compound  symmetry  functional  plasma frequency [eV]
Ti3CuS  Cmcm  ML-r²SCAN  2.80